Machine-learning estimates, not calculations

When a film of hexagonal YCu5 (10-10) on cubic SrO (100) is calculated with ML-r2SCAN+rVV10 (remark: this method failed a lab check: work of separation), the work of separation is 1.02 J m⁻². We ran ML-r2SCAN+rVV10 on a film of hexagonal WC (10-11) on orthorhombic TiSi (001) and found that its work of separation is 3.73 J m⁻².